Learned estimates of DFT results for materials that may not exist (not first-principles results).

| formula | symmetry | case | theory | remark | result |
|---|---|---|---|---|---|
| TiP on ZnSe(110) | - | - | ML-r2SCAN | - | interface energy 0.96 J m⁻² |
| amorphous Hf54Al39La7 oxide | - | - | ML-r2SCAN+rVV10 | a learned potential made the glass | tensile modulus 144 GPa |
| ZrRh₃(111) (Pm3̄m)/Fe(110) (Im3̄m), coincidence cell 2 | - | - | ML-r2SCAN+rVV10 | this method failed a lab check | work of separation (WoS) 5.22 J m⁻² |
| Co₂NiPt | Ama2, #40 | - | ML-r2SCAN | - | E_f -0.07 eV/atom |
| Zn3CuNi4Ge4 | Cmmm | - | ML-r2SCAN | - | bulk elastic modulus 131 GPa |
| Zr4Ti3SbN7 | R3 | (10-17) surface | ML-r2SCAN | - | work function Φ 3.08 eV |
| C₁₆H₉ClO₄ | P1̄, #2 | - | ML-r2SCAN+rVV10 | - | effective mass (holes) 7.7 m_0 |
| YMg(100) (Pm3̄m) on a Cu₂SnS₃(010) (Cc) substrate | - | - | ML-r2SCAN+rVV10 with HSE06 band edges | this method failed a lab check | electron Schottky barrier -0.15 eV |
| CuAg₂MgAu | Imm2, #44 | - | ML-r2SCAN | - | bulk elastic modulus 105 GPa |
| a-Sn-Zn-Ge-Hf-O (cation ratio Sn:Zn:Ge:Hf = 40:32:19:9) | - | - | ML-r2SCAN | a learned potential made the glass | zero-frequency dielectric constant 13.8 |
| Sm₃Zn₃₆PdAu₈ | P3̄m1, #164 | - | ML-r2SCAN | - | bulk elastic modulus 105 GPa |
| (201)-oriented lithium alanate surface | Cmmm, #65 | - | ML-r2SCAN | - | ionization energy 6.03 eV |
| amorphous germanium-tellurium-selenium (27 at.% Ge, 64 at.% Te and 9 at.% Se) | - | - | ML-r2SCAN with HSE06's shift | a learned potential made the glass; this method failed a lab check | predicted E_g (Tauc) 0.63 eV |
| Cs2MnCl6 | Fm-3m | - | ML-r2SCAN+U and HSE06 | - | electronic dielectric constant 3.26 |
| Zr3Sc2B3O2 | P-6m2 | (0001) surface | ML-LDA | - | specific surface energy 1.69 J m⁻² |
| (100)-oriented K₂Be(SeO₄)₂·2H₂O surface | P2₁/c, #14 | - | ML-r2SCAN | - | specific surface energy 0.25 J m⁻² |